Surrogate-model predictions

ML-predicted HSE06 hybrid DFT gives interstitial Ta diffusion in 4H-SiC (space group P6_3mc, No. 186) (q=+1) a migration barrier of 2.24 eV.